According to ML-r2SCAN, a neutral missing palladium atom in cubic La6Pd13Zn4 (Im-3m) (palladium chemical potential at its upper limit) has an unrelaxed formation energy E_f of 1.83 eV.

At the ML-r2SCAN level, a neutral missing rhodium atom in tetragonal LaRh2Ge2 (I4/mmm) (rhodium chemical potential at its upper limit) shows an unrelaxed formation energy E_f of 2.17 eV.

At the ML-r2SCAN level, a neutral missing tantalum atom in orthorhombic CaTa2B2 (Fddd) (tantalum chemical potential at its upper limit) shows an unrelaxed formation energy E_f of 4.88 eV.

According to ML-r2SCAN, a neutral missing nickel atom in cubic PtNi (P2_13) (nickel chemical potential at its upper limit) has an unrelaxed formation energy E_f of 1.25 eV.

At the ML-r2SCAN level, a neutral missing arsenic atom in tetragonal CaCu4AuAs2 (P4/nmm) (arsenic chemical potential at its upper limit) shows an unrelaxed formation energy E_f of 2.05 eV.

According to ML-r2SCAN, a neutral missing gallium atom in monoclinic InGaO3 (C2/c) (gallium chemical potential at its upper limit) has an unrelaxed formation energy E_f of 10.3 eV.

According to ML-r2SCAN, a neutral O vacancy in InIrO3 (C2/m) (O-rich) has an unrelaxed formation energy E_f of 3.78 eV.

According to ML-r2SCAN, a neutral missing thorium atom in tetragonal LaTh2ZrSn2 (P4/mmm) (thorium chemical potential at its upper limit) has an unrelaxed formation energy E_f of 2.54 eV.

At the ML-r2SCAN level, a neutral missing cobalt atom in cubic GaCo3 (Pm-3m) (cobalt chemical potential at its upper limit) shows an unrelaxed formation energy E_f of 1.12 eV.

According to ML-r2SCAN, a neutral missing potassium atom in monoclinic potassium neodymium tetraphosphate (KNdP4O12) (C2/c) (potassium chemical potential at its upper limit) has an unrelaxed formation energy E_f of 6.9 eV.

At the ML-r2SCAN level, a neutral missing cobalt atom in orthorhombic Co2Ni7 (Fmmm) (cobalt chemical potential at its upper limit) shows an unrelaxed formation energy E_f of 1.88 eV.

At the ML-r2SCAN level, a neutral missing oxygen atom in orthorhombic SrMgCuO3 (Pbam) (oxygen chemical potential at its upper limit) shows an unrelaxed formation energy E_f of 3.87 eV.

According to ML-r2SCAN, a neutral missing silicon atom in rhombohedral Ni2GaGeSi2 (R3m) (silicon chemical potential at its upper limit) has an unrelaxed formation energy E_f of 1.87 eV.

According to ML-r2SCAN, a neutral missing oxygen atom in orthorhombic Ca3Zn2O5 (Pmn2_1) (oxygen chemical potential at its upper limit) has an unrelaxed formation energy E_f of 5.01 eV.

According to ML-r2SCAN, a neutral missing arsenic atom in tetragonal YCoAs7Pd10 (P4_2/mmc) (arsenic chemical potential at its upper limit) has an unrelaxed formation energy E_f of 1.23 eV.

At the ML-r2SCAN level, a neutral missing magnesium atom in tetragonal NaMgAs (P4/nmm) (magnesium chemical potential at its upper limit) shows an unrelaxed formation energy E_f of 3.75 eV.

At the ML-r2SCAN level, a neutral As vacancy in BaGaAsO5 (P3121) (As-rich) shows an unrelaxed formation energy E_f of 13.4 eV.

At the ML-r2SCAN level, a neutral missing strontium atom in trigonal BaSr2MgGe2O8 (P-3m1) (strontium chemical potential at its upper limit) shows an unrelaxed formation energy E_f of 10.9 eV.

According to ML-r2SCAN, a neutral missing tantalum atom in monoclinic Ag2TaSbO6 (P2_1) (tantalum chemical potential at its upper limit) has an unrelaxed formation energy E_f of 18.7 eV.

At the ML-r2SCAN level, a neutral missing tellurium atom in triclinic HfTh3Te8 (P-1) (tellurium chemical potential at its upper limit) shows an unrelaxed formation energy E_f of 3.12 eV.

According to ML-r2SCAN, a neutral missing tin atom in orthorhombic LaSn (Cmcm) (tin chemical potential at its upper limit) has an unrelaxed formation energy E_f of 2.43 eV.

At the ML-r2SCAN level, a neutral N vacancy in Ti39N41 (P-3m1) (N-rich) shows an unrelaxed formation energy E_f of 2.04 eV.

At the ML-r2SCAN level, a neutral missing oxygen atom in rhombohedral lithium chromium oxide (LiCrO2) (R-3m) (oxygen chemical potential at its upper limit) shows an unrelaxed formation energy E_f of 5.8 eV.

At the ML-r2SCAN level, a neutral missing zirconium atom in cubic ordered Ti0.75Zr0.25Ag (Pm-3m) (zirconium chemical potential at its upper limit) shows an unrelaxed formation energy E_f of 2.19 eV.